Surrogate-model predictions

compound  functional  remark  work of separation [J/m²]
Pa-3 PdAs2(111) on I4/mmm In(101)  surrogate r2SCAN+rVV10  -  1.71
CoB(110) deposited on Cu2ZnGeSe4(001)  surrogate r2SCAN+rVV10  this method failed a lab check: work of separation  1.61